monoamminelithium chloride (Cmc2$_{1}$) | ML-r²SCAN + spin-orbit coupling | spin splitting of the valence band: 0.01 meV
Ca3TeSeS (P-62m, no. 189) | ML-r²SCAN + spin-orbit coupling | spin splitting of the valence band: 0.00 meV